Predictions of a model fitted to DFT.

1. HgNaBr3 in C2/m, (20-1) face: ML-r²SCAN+D4 ionization energy 7.1 eV
2. amorphous hafnium oxide/crystalline W3Cr interface, with 4.5 interfacial O atoms per nm²: ML-r²SCAN (remark: a learned potential made the glass; this method failed a lab check) effective work function 4.2 eV